Estimates, from a fitted model

For each compound: ML-estimated band gap [eV]; ML-estimated bulk modulus [GPa]
yttrium bismuth selenide (Y3BiSe6): 0.97 54
Sn4P4Pt: 0.70 80
Tl3NbSe3.6S0.4: 1.73 23
IOTi: 1.73 35
Si0.4Sn0.6C: 1.98 160
GeOsS [P21/c]: 1.21 170
barium lead selenide (Ba0.03Pb0.97Se): 0.26 51
calcium niobium oxide (CaNb4O11): 3.71 170
AsHgKO3: 2.97 37
sodium cesium titanium fluoride (Na2CsTiF6): 3.12 39
HgI0.75Br0.25: 2.28 16
La3PO3: 1.49 90
cesium copper indium sulfide (Cs4Cu3In9S17): 2.11 34
titanium bismuth oxide (Ti0.98Bi0.02O2): 3.17 200
HoI4PS: 2.23 15
Ca0.63Ge0.37Se: 1.90 46
La2O9Sr3Te: 4.07 120
Cd2Ge3Mg6S16Zn2: 3.25 52
GdSiTe3: 1.06 30
Ag3Er3S13Sc2Sr4: 2.28 65
As4O13Sr7: 3.76 62
K0.95Al0.05Ag2SbS3: 2.11 24
Sr2Ba0.2Ca0.8Cu2Bi2O8: 1.75 69
NO11Sb3W2: 2.95 51